Estimates, from a fitted model

Columns: ML-estimated formation enthalpy [eV/atom]; ML-estimated volume per atom [Å³]
UH4O, -1.0 9.55
Mo2Pu, 0.01 18.75
UK4O5, -2.5 18.04
Pd2ThC3, -0.27 14.12
NpSe4 (space group C2/m), -0.9 25.8
PuLiCs2Cl6, -2.4 30.0
PuSe2, -1.6 23.3
USb3(BaCl3)2, -1.9 30.1
PoGa3, -0.13 24.0
CuO4U, -2.5 12.98
AmNi3, -0.28 14.64
Th4Ga3Ge6Au5, -0.61 20.2
Ce2Np, -0.07 28.1
NpP2O9, -2.5 14.36
ThO, -3.1 16.29
Si3Pu3Ta2O17, -3.3 13.10